Calculated results with some random noise added

formula	symmetry	system	theory	result
low quartz (SiO2)	-	Ge_Si-H_i complex	approximate HSE06	binding energy associated with Ge_Si(0) + H_i(+1) → Ge_Si–H_i(+1) -0.17 eV
α-Al2O3	R-3c	substitutional La on the Al sublattice paired with Ti substituting for Al	approximate HSE06	pair binding energy (La_Al(0) + Ti_Al(-1) + e⁻ → La_Al–Ti_Al(-2)) 0.5 eV